Machine-learning estimates, not calculations

Crystal  Functional  Remark  Work of separation W_sep [J/m2]
orthorhombic Ni3B(010) with a monoclinic TaTe2(20-1) overlayer  ML-predicted r2SCAN+rVV10  -  1.94
Pm-3m BaMoO3(111) on Fm-3m Na2O(111)  ML-predicted r2SCAN+rVV10  this method failed a lab check: work of separation  0.76
cubic C(111) with a tetragonal Ba2ZrO4(001) overlayer  ML-predicted r2SCAN+rVV10  -  0.1
I4/mcm Zr2Ni(110) on P63/mmc Pt2Si3(0001)  ML-predicted r2SCAN+rVV10  -  4.03
cubic GaAs(100) with a cubic BaSnO3(110) overlayer  ML-predicted r2SCAN+rVV10  -  1.02
tetragonal Zr2Ni(110) with a hexagonal Mg(0001) overlayer  ML-predicted r2SCAN+rVV10  -  2.31
C15 ScNi2(110) with a bcc Cr(100) overlayer  ML-predicted r2SCAN+rVV10  -  3.88
P63/mcm Ti5Si3(0001) on P-3m1 Ge2Sb2Te5(0001)  ML-predicted r2SCAN+rVV10  this method failed a lab check: work of separation  2.14
Ca(111) on SiC(10−10) (4H structure)  ML-predicted r2SCAN+rVV10  this method failed its lab check  2.84
cubic YSb(100) with a hexagonal Ti2AlC(0001) overlayer  ML-predicted r2SCAN+rVV10  -  2.5
cubic RuAl(110) with a hexagonal AuSn(0001) overlayer  ML-predicted r2SCAN+rVV10  -  2.72
trigonal AgScSe2(0001) with a tetragonal LaCuOSe(101) overlayer  ML-predicted r2SCAN+rVV10  -  1.34